Properties predicted by machine learning for possibly hypothetical materials (not calculations)

| compound | theory | remark | result |
|---|---|---|---|
| KNbO₃–SrZrₓSn₁₋ₓO₃ (x = 0.75) heterointerface, (001) orientation, at the in-plane lattice constant of Ba₀.₅Pb₀.₅Sn₀.₅Ti₀.₅O₃ | an ML model of a dielectric-dependent hybrid with spin–orbit coupling | this method failed a lab check | valence band offset Ev(KNbO₃) − Ev(SrZr₀.₇₅Sn₀.₂₅O₃) 0.66 eV |
| β-(AlₓGa₁₋ₓ)₂O₃ (x = 0.625)–β-(InₓGa₁₋ₓ)₂O₃ (x = 0.125) heterointerface, (−201) orientation, at the in-plane lattice constant of β-Lu₁.₅Co₀.₅O₃ | an ML model of a dielectric-dependent hybrid with spin–orbit coupling | this method failed a lab check | valence band offset Ev(β-Al₁.₂₅Ga₀.₇₅O₃) − Ev(β-In₀.₂₅Ga₁.₇₅O₃) -0.22 eV |
| KₓAg₁₋ₓTaO₃ (x = 0.5)–LaₓY₁₋ₓScO₃ (x = 0.5) heterointerface, (001) orientation, at the in-plane lattice constant of BaSnO₃ | an ML model of a dielectric-dependent hybrid with spin–orbit coupling | this method failed a lab check | valence band offset Ev(K₀.₅Ag₀.₅TaO₃) − Ev(La₀.₅Y₀.₅ScO₃) 0.28 eV |
| SrZrₓSn₁₋ₓO₃ (x = 0.25)–BaZrO₃ heterointerface, (001) orientation, at the in-plane lattice constant of KTaO₃ | an ML model of a dielectric-dependent hybrid with spin–orbit coupling | this method failed a lab check | valence band offset Ev(SrZr₀.₂₅Sn₀.₇₅O₃) − Ev(BaZrO₃) -0.32 eV |
| LaAlₓY₁₋ₓO₃ (x = 0.5)–PbZrₓHf₁₋ₓO₃ (x = 0.75) heterointerface, (001) orientation, at the in-plane lattice constant of Y₀.₅Bi₀.₅ScO₃ | an ML model of a dielectric-dependent hybrid with spin–orbit coupling | this method failed a lab check | valence band offset Ev(LaAl₀.₅Y₀.₅O₃) − Ev(PbZr₀.₇₅Hf₀.₂₅O₃) -0.83 eV |
| LaₓBi₁₋ₓInO₃ (x = 0.5)–BaTiO₃ heterointerface, (001) orientation, at the in-plane lattice constant of BaSnO₃ | an ML model of a dielectric-dependent hybrid with spin–orbit coupling | this method failed a lab check | valence band offset Ev(La₀.₅Bi₀.₅InO₃) − Ev(BaTiO₃) 0.34 eV |
| β-(AlₓGa₁₋ₓ)₂O₃ (x = 0.125)–β-Ga₂O₃ heterointerface, (001) orientation, at the in-plane lattice constant of β-AlIn₀.₂₅Ga₀.₇₅O₃ | an ML model of a dielectric-dependent hybrid with spin–orbit coupling | this method failed a lab check | valence band offset Ev(β-Al₀.₂₅Ga₁.₇₅O₃) − Ev(β-Ga₂O₃) 0.00 eV |
| PbSnO₃–LaScO₃ heterointerface, (001) orientation, at the in-plane lattice constant of Ba₀.₅Pb₀.₅SnO₃ | an ML model of a dielectric-dependent hybrid with spin–orbit coupling | this method failed a lab check | valence band offset Ev(PbSnO₃) − Ev(LaScO₃) 0.51 eV |
| β-(AlₓGa₁₋ₓ)₂O₃ (x = 0.75)–β-AlGaO₃ heterointerface, (010) orientation, at the in-plane lattice constant of β-Ga₂O₃ | an ML model of a dielectric-dependent hybrid with spin–orbit coupling | this method failed a lab check | valence band offset Ev(β-Al₁.₅Ga₀.₅O₃) − Ev(β-AlGaO₃) -0.12 eV |
| Ba0.5Sr0.5HfO3/Ba0.5Sr0.5Sn0.25Ti0.75O3 on SrZr0.5Hf0.5O3(001) | an ML model of a dielectric-dependent hybrid with spin–orbit coupling | this method failed a lab check | valence band offset Ev(Ba₀.₅Sr₀.₅HfO₃) − Ev(Ba₀.₅Sr₀.₅Sn₀.₂₅Ti₀.₇₅O₃) -0.65 eV |
| β-Al₀.₇₅In₀.₅Ga₀.₇₅O₃–β-Al₀.₂₅In₀.₂₅Ga₁.₅O₃ heterointerface, (001) orientation, at the in-plane lattice constant of β-AlIn₀.₂₅Ga₀.₇₅O₃ | an ML model of a dielectric-dependent hybrid with spin–orbit coupling | this method failed a lab check | valence band offset Ev(β-Al₀.₇₅In₀.₅Ga₀.₇₅O₃) − Ev(β-Al₀.₂₅In₀.₂₅Ga₁.₅O₃) 0.09 eV |
| KTa0.25Nb0.75O3/KTaO3 on LaGa0.75Sc0.25O3(001) | an ML model of a dielectric-dependent hybrid with spin–orbit coupling | this method failed a lab check | valence band offset Ev(KTa₀.₂₅Nb₀.₇₅O₃) − Ev(KTaO₃) 0.15 eV |
| YScₓIn₁₋ₓO₃ (x = 0.75)–BiScO₃ heterointerface, (001) orientation, at the in-plane lattice constant of Ba₀.₅Pb₀.₅TiO₃ | an ML model of a dielectric-dependent hybrid with spin–orbit coupling | this method failed a lab check | valence band offset Ev(YSc₀.₇₅In₀.₂₅O₃) − Ev(BiScO₃) -0.98 eV |
| LaGaₓSc₁₋ₓO₃ (x = 0.75)–LaScO₃ heterointerface, (001) orientation, at the in-plane lattice constant of NaTaO₃ | an ML model of a dielectric-dependent hybrid with spin–orbit coupling | this method failed a lab check | valence band offset Ev(LaGa₀.₇₅Sc₀.₂₅O₃) − Ev(LaScO₃) -0.16 eV |
| β-(AlₓGa₁₋ₓ)₂O₃ (x = 0.75)–β-AlₓIn₁₋ₓGaO₃ (x = 0.75) heterointerface, (−201) orientation, at the in-plane lattice constant of β-AlIn₀.₅Ga₀.₅O₃ | an ML model of a dielectric-dependent hybrid with spin–orbit coupling | this method failed a lab check | valence band offset Ev(β-Al₁.₅Ga₀.₅O₃) − Ev(β-Al₀.₇₅In₀.₂₅GaO₃) -0.36 eV |
| BaₓSr₁₋ₓHfO₃ (x = 0.5)–CaZrO₃ heterointerface, (001) orientation, at the in-plane lattice constant of Ba₀.₅Pb₀.₅TiO₃ | an ML model of a dielectric-dependent hybrid with spin–orbit coupling | this method failed a lab check | valence band offset Ev(Ba₀.₅Sr₀.₅HfO₃) − Ev(CaZrO₃) -0.02 eV |
| β-(AlₓGa₁₋ₓ)₂O₃ (x = 0.625)–β-(AlₓGa₁₋ₓ)₂O₃ (x = 0.75) heterointerface, (010) orientation, at the in-plane lattice constant of β-Al₀.₇₅Ga₁.₂₅O₃ | an ML model of a dielectric-dependent hybrid with spin–orbit coupling | this method failed a lab check | valence band offset Ev(β-Al₁.₂₅Ga₀.₇₅O₃) − Ev(β-Al₁.₅Ga₀.₅O₃) 0.07 eV |
| La₀.₅Bi₀.₅Al₀.₇₅Sc₀.₂₅O₃–KTaₓNb₁₋ₓO₃ (x = 0.5) heterointerface, (001) orientation, at the in-plane lattice constant of Sr₀.₅Pb₀.₅Ti₀.₇₅Ge₀.₂₅O₃ | an ML model of a dielectric-dependent hybrid with spin–orbit coupling | this method failed a lab check | valence band offset Ev(La₀.₅Bi₀.₅Al₀.₇₅Sc₀.₂₅O₃) − Ev(KTa₀.₅Nb₀.₅O₃) 0.56 eV |
| β-Al₀.₂₅In₀.₅Ga₁.₂₅O₃–β-Al₁.₂₅In₀.₅Ga₀.₂₅O₃ heterointerface, (−201) orientation, at the in-plane lattice constant of β-Al₁.₂₅Ga₀.₇₅O₃ | an ML model of a dielectric-dependent hybrid with spin–orbit coupling | this method failed a lab check | valence band offset Ev(β-Al₀.₂₅In₀.₅Ga₁.₂₅O₃) − Ev(β-Al₁.₂₅In₀.₅Ga₀.₂₅O₃) 0.28 eV |
| β-AlInₓGa₁₋ₓO₃ (x = 0.5)–β-(InₓGa₁₋ₓ)₂O₃ (x = 0.125) heterointerface, (−201) orientation, at the in-plane lattice constant of β-Ga₂O₃ | an ML model of a dielectric-dependent hybrid with spin–orbit coupling | this method failed a lab check | valence band offset Ev(β-AlIn₀.₅Ga₀.₅O₃) − Ev(β-In₀.₂₅Ga₁.₇₅O₃) 0.08 eV |
| BaₓSr₁₋ₓTiO₃ (x = 0.5)–SrₓPb₁₋ₓZrO₃ (x = 0.5) heterointerface, (001) orientation, at the in-plane lattice constant of NdGaO₃ | an ML model of a dielectric-dependent hybrid with spin–orbit coupling | this method failed a lab check | valence band offset Ev(Ba₀.₅Sr₀.₅TiO₃) − Ev(Sr₀.₅Pb₀.₅ZrO₃) -0.81 eV |
| SrTiO₃–NaTaO₃ heterointerface, (001) orientation, at the in-plane lattice constant of SrTiO₃ | an ML model of a dielectric-dependent hybrid with spin–orbit coupling | this method failed a lab check | valence band offset Ev(SrTiO₃) − Ev(NaTaO₃) 0.62 eV |
| β-Al₀.₂₅In₀.₂₅Ga₁.₅O₃–β-Al₁.₂₅In₀.₅Ga₀.₂₅O₃ heterointerface, (010) orientation, at the in-plane lattice constant of β-Al₀.₂₅In₀.₅Ga₁.₂₅O₃ | an ML model of a dielectric-dependent hybrid with spin–orbit coupling | this method failed a lab check | valence band offset Ev(β-Al₀.₂₅In₀.₂₅Ga₁.₅O₃) − Ev(β-Al₁.₂₅In₀.₅Ga₀.₂₅O₃) 0.19 eV |
| CaSnO3/Sr0.5Ca0.5HfO3 on KNbO3(001) | an ML model of a dielectric-dependent hybrid with spin–orbit coupling | this method failed a lab check | valence band offset Ev(CaSnO₃) − Ev(Sr₀.₅Ca₀.₅HfO₃) -0.33 eV |